Approximate values from a learned model for possibly hypothetical materials (not simulated directly):

Calculations on NpH22C30IO8 (C2/m, #12) with ML-r²SCAN+rVV10 yield a shear modulus of 7 GPa.

Calculations on ThOTe(001) contacted by Pt2Te3(0001) with ML-r²SCAN+rVV10 with HSE06 band edges (remark: this method failed a lab check) yield an electron barrier of 0.0 eV.

Calculations on the junction between Ba0.5Ca0.5Zr0.5Hf0.5O3 and SrSnO3, pseudomorphic on Ba0.5Sr0.5ZrO3(001) with an ML model of a dielectric-dependent hybrid + SOC (remark: this method failed a lab check) yield a hole barrier from the first layer into the second of 0.1 eV.

Calculations on amorphous Cr61Sr25Y14 oxide with ML-r²SCAN with HSE06's shift (remark: a learned potential made the glass; this method failed a lab check) yield an estimated Tauc gap of 4.0 eV.

Calculations on Cs3B2Br9 (P63/mmc) with ML-r²SCAN+U+rVV10 (remark: without LO-TO splitting) yield a top optical phonon of 615 cm⁻¹.

With ML-HSE06 hybrid DFT, we obtain for Lu2 Mg1 O6 Pt1 (P21/c, #14) an estimated band gap of 4.1 eV.

Calculations on the neutral Ag vacancy (VAg) in Ag2 Al3 Cu1 Mg6 (Cmmm, #65) (silver-rich environment) with ML-r2SCAN meta-GGA yield a defect formation energy of 0.7 eV.

Calculations on As4 Ga2 Mg1 Si1 (I-42m, #121) with ML-r2SCAN meta-GGA yield an estimated band gap of 1.2 eV.

Calculations on C2 Rh1 Ti3 (P-1, #2) with ML-r2SCAN meta-GGA yield an estimated band gap of 0.0 eV.

Calculations on Al16 Rh7 Zr6 (Fm-3m, #225) with ML-r2SCAN meta-GGA yield an estimated band gap of 0.0 eV.

Calculations on Ni1 S4 Zr2 (Fd-3m, #227) with ML-HSE06 hybrid DFT yield an estimated band gap of 0.2 eV.

Calculations on the Ca vacancy (VCa) in Ag1 Ca2 S4 Sb1 (Fmm2, #42) with ML-HSE06 hybrid DFT (remark: further charges may be stable) yield a transition level above valence band (+1/0) of 0.0 eV.

Calculations on the junction between Ga0.0625In0.9375As and InP0.875As0.125, pseudomorphic on GaSb(001) with ML-HSE06 + SOC (remark: this method failed a lab check) yield an electron barrier from the first layer into the second of 0.4 eV.

Calculations on Li on the Zn site (LiZn) in Ag1 In1 Te4 Zn2 (Pmn21, #31) with an ML model of the study of a defect (r²SCAN, against HSE06's band edges, with one trapped carrier's self-interaction removed) (remark: further charges may be stable) yield a defect's formation energy in mid-gap, under the growth that favours it of 0.0 eV.

With ML-r²SCAN+U, we obtain for Mo1 O4 Sr2 (P4122, #91) (temperature: 300 K) an isotopically pure lattice thermal conductivity of 3 W/(m K).

Calculations on the neutral As vacancy (VAs) in As2 Eu1 Ti1 (R-3m, #166) (arsenic-rich environment) with ML-r2SCAN meta-GGA yield a defect formation energy of 2.8 eV.